Machine-learning estimates, not calculations

{"compound": "polar orthorhombic HfO2", "system": "complex of cadmium in place of one hafnium atom and a Sn_Hf substitution", "method": "ML-predicted HSE06", "binding energy associated with Cd_Hf(-1) + Sn_Hf(0) → Cd_Hf–Sn_Hf(-1) [eV]": 0.15}
{"compound": "diamond cubic Si", "space_group": "Fd-3m", "system": "Se on Si's site next to interstitial Cu", "method": "ML-estimated HSE06", "neutral complex dissociation energy [eV]": 0.78}